Estimated by a model fitted to DFT

## Zn (0001) bonded to ScPO4 (100)
surrogate r²SCAN+rVV10 results
remark: this method failed a lab check: a work of adhesion's change between two substrates
interface separation energy: 0.5 J m⁻²

## PdSb2 (100) [Pa-3] deposited on AuBr (001) [P42/ncm]
surrogate r²SCAN+rVV10 results
remark: this method failed a lab check: work of separation
work of separation per unit area: 0.3 J m⁻²

## NbRh3 (110) [Pm-3m] deposited on SrPd2 (111) [Fd-3m]
surrogate r²SCAN+rVV10 results
work of separation per unit area: 2.6 J m⁻²

## TbMg (100) [Pm-3m] deposited on TaN (10-10) [P-6m2]
surrogate r²SCAN+rVV10 results
work of separation per unit area: 3 J m⁻²

## NiSi2 (111) [Fm-3m] deposited on Zr3O (0001) [R-3c]
surrogate r²SCAN+rVV10 results
work of separation per unit area: 3.8 J m⁻²

## Ti5Si3 (10-10) [P63/mcm] deposited on Cu2GeTe3 (010) [Imm2]
surrogate r²SCAN+rVV10 results
work of separation per unit area: 2.2 J m⁻²

## CuMnAs (100) [P4/nmm] deposited on Pd (111) [Fm-3m]
surrogate r²SCAN+rVV10 results
work of separation per unit area: 3.7 J m⁻²

## Cu2O (110) [Pn-3m] deposited on GeS (001) [Pnma]
surrogate r²SCAN+rVV10 results
work of separation per unit area: 1.1 J m⁻²